* W2UNa2O10(111) surface in P-1: ML-r²SCAN ionization energy 7.34 eV
* Im-3m Cs(100) on Pca21 ZrO2(100): ML-r²SCAN+rVV10 with HSE06 band edges (remark: this method failed a lab check) electron barrier 0.55 eV
* AgW2O(10-12) surface in P6_3/mmc: ML-r²SCAN work function 4.53 eV
* SnZrGeO6 in P4_2nm: ML-r²SCAN+U mean linear thermal expansion at 300 K 4.4 ppm/K
* Pd9AlTa2Zr9Mg6 in Cmce: ML-r²SCAN shear modulus 44.8 GPa
* Fe2CaCu6Cd3Se12(110) surface in I-4: ML-r²SCAN surface energy 0.41 J/m²
* Sc3Co in contact with a-SiO2: ML-r²SCAN (remark: a learned potential made the glass; this method failed a lab check) effective work function 3.27 eV
* yttrium arsenate in I4_1/amd, substitutional Ge impurity at the As site (Ge_As): ML-HSE (remark: further charges may be stable) transition level above valence band (0/-1) 1.26 eV
* AlGaAs2(110) with a ScAg overlayer: ML-r²SCAN interface energy -0.72 J/m²
* CdS/In0.1875Al0.5Ga0.3125P heterojunction, (110) orientation, at the in-plane lattice constant of GaAs: ML-HSE06 + spin-orbit coupling (remark: this method failed a lab check) electron barrier from the first layer into the second 0.79 eV
* Ti4OBr3 in P4/mmm: ML-r²SCAN mean linear thermal expansion at 300 K 16.0 ppm/K
* Pt2IrMn2 in Cmmm: ML-r²SCAN formation energy -0.50 eV per atom
* crystalline Hf3NbN4 in contact with a-Al2O3, interfacial oxygen 4.5 nm⁻²: ML-r²SCAN (remark: a learned potential made the glass) unrelaxed work of separation 4.60 J/m²
* crystalline Hf3Ta on amorphous HfO2 with 2 O/nm² between them: ML-r²SCAN (remark: a learned potential made the glass) unrelaxed work of separation 3.79 J/m²
* TaNiSr4O8 in Cmmm: ML-r²SCAN+U shear modulus 66 GPa
* W in Im-3m, dilute Ta solute: ML-r²SCAN heat of solution from its element -0.53 eV